Machine-learning estimates, not calculations

Crystal & Method & Remark & Result \\
\hline
BaPd (111)/AgScO$_{2}$ (01-12) interface & estimated r2SCAN+rVV10 & this method failed a lab check: work of separation & work of separation per unit area 1.22 J/m2 \\
Au(001) on MgCO3(10−14) (calcite structure) & estimated r2SCAN+rVV10 & this method failed a lab check: a work of adhesion's change between two substrates & interface separation energy 0.45 J/m2 \\